Estimated by a model fitted to DFT

Crystal, Functional, Remark, Interfacial work of separation [J/m^2]
Cu3VSe4 (100) covered by Rh2P (100), ML-r2SCAN+rVV10, this method failed a lab check: work of separation, 2.06